{"formula": "Rb3RuNb2O6(BO3)2", "sg": "P-1", "xc": "ML-r²SCAN", "magnetic energy difference ΔE = E_other − EFM (lowest-energy other order) [meV per magnetic atom]": -74}